Estimates for ideal, clean interfaces

* MgCu₂(110) on top of LiPd(0001): ML-predicted r2SCAN+rVV10 work of separation 2.89 J/m2
* α-W(100) on top of niobium gallium carbide (10-10): ML-predicted r2SCAN+rVV10 work of separation 3.13 J/m2
* C2/c SrAl4O7(100) on R-3 La4Ti3O12(01-12): ML-predicted r2SCAN+rVV10 work of separation 1.51 J/m2
* ScPt₃(111) on top of cesium oxide (0001): ML-predicted r2SCAN+rVV10 (remark: this method failed a lab check: work of separation) work of separation 0.71 J/m2
* nickel monosilicide (001) on top of ZnPdF₆(01-12): ML-predicted r2SCAN+rVV10 (remark: this method failed a lab check: work of separation) work of separation 3.66 J/m2
* TiIr₃(110) on top of antimony(0001): ML-predicted r2SCAN+rVV10 work of separation 2.59 J/m2
* P4/mmm TiAl(110) on Pm-3m ScRh3(111): ML-predicted r2SCAN+rVV10 work of separation 4.28 J/m2
* Mn₃Ga(001) on top of lanthanum stannate (100): ML-predicted r2SCAN+rVV10 (remark: this method failed a lab check: work of separation) work of separation 2.07 J/m2
* niobium monoboride (010) on top of Ba₂ZrO₄(001): ML-predicted r2SCAN+rVV10 (remark: this method failed a lab check: work of separation) work of separation 1.06 J/m2
* dizirconium silicide (001) on top of chromium sulfide bromide (001): ML-predicted r2SCAN+rVV10 (remark: this method failed a lab check: work of separation) work of separation 0.84 J/m2
* hexagonal carbon(0001) on top of Ge₂ON₂(100): ML-predicted r2SCAN+rVV10 (remark: this method failed a lab check: work of separation) work of separation 0.36 J/m2
* rubidium hexachlorotellurate (100) on top of CaZnF₄(001): ML-predicted r2SCAN+rVV10 work of separation 0.26 J/m2
* Immm K2PtS2(001) on Fd-3m Ca2Nb2O7(110): ML-predicted r2SCAN+rVV10 work of separation 0.61 J/m2
* Pt₂B(0001) on top of tantalum dioxide (100): ML-predicted r2SCAN+rVV10 work of separation 1.54 J/m2
* platinum(001)/rutile-structured titanium dioxide (110): ML-predicted r2SCAN+rVV10 (remark: this method failed a lab check: a work of adhesion's change between two substrates) work of separation 1.12 J/m2
* I-42d CuInSe2(101) on I4/mmm Ba2HfS4(110): ML-predicted r2SCAN+rVV10 work of separation 0.65 J/m2